ScAl2 in P6/mmm by ML-r²SCAN -> light transmittance τv of a 10 nm layer 22.2 %
Zr2V3Ru in P63/mmc by ML-r²SCAN -> light transmittance τv of a 10 nm layer 17.1 %
Lu2TiZnGaNi3Ru in F-43m by ML-r²SCAN -> light transmittance τv of a 10 nm layer 24.2 %
Y2BCu2 in Cmmm by ML-r²SCAN -> light transmittance τv of a 10 nm layer 38.1 %
Hf2ZrAuN in P4/mmm by ML-r²SCAN -> light transmittance τv of a 10 nm layer 20.8 %
MgZn3In3Si4 in Pnna by ML-r²SCAN -> light transmittance τv of a 10 nm layer 12.4 %
HfNiSnMo2Ir in P3m1 by ML-r²SCAN -> light transmittance τv of a 10 nm layer 15.2 %
Al7Ga2 in P-31m by ML-r²SCAN -> light transmittance τv of a 10 nm layer 7.77 %
Ir3ReSi4 in Pm by ML-r²SCAN -> light transmittance τv of a 10 nm layer 33.9 %
Y5Ir4In in P4/mmm by ML-r²SCAN -> light transmittance τv of a 10 nm layer 38.8 %
Rb2Au3Sb4 in Fmmm by ML-r²SCAN -> light transmittance τv of a 10 nm layer 28.2 %
Ca5Rh2Ag2 in C2/m by ML-r²SCAN -> light transmittance τv of a 10 nm layer 35.7 %
Ca3InAl in Cmcm by ML-r²SCAN -> light transmittance τv of a 10 nm layer 43.3 %
Hf4Mn3Sb13Te5 in P-3 by ML-r2SCAN+rVV10 -> light transmittance τv of a 10 nm layer 21.1 %
Cu6AgFe12 in R-3 by ML-r²SCAN -> light transmittance τv of a 10 nm layer 26.5 %
Sr3YMg8Pd4 in P-4m2 by ML-r²SCAN -> light transmittance τv of a 10 nm layer 43.3 %
Ti4B3H8N9 in P31m by ML-r²SCAN -> light transmittance τv of a 10 nm layer 70.6 %
AsSe in Pmma by ML-r2SCAN+rVV10 -> light transmittance τv of a 10 nm layer 57.7 %
Ca5NiAg2 in Pbam by ML-r²SCAN -> light transmittance τv of a 10 nm layer 43.8 %
RhIrZnSn in F-43m by ML-r²SCAN -> light transmittance τv of a 10 nm layer 29.4 %
Zr18Al2GaNi2Pd in Pm-3 by ML-r²SCAN -> light transmittance τv of a 10 nm layer 19.6 %
TiLa2Hf2 in R-3m by ML-r²SCAN -> light transmittance τv of a 10 nm layer 18.4 %
NiAuAs in Cm by ML-r²SCAN -> light transmittance τv of a 10 nm layer 24.2 %
TbIn3Ge2Mo2Ir in Pnma by ML-r²SCAN -> light transmittance τv of a 10 nm layer 20.0 %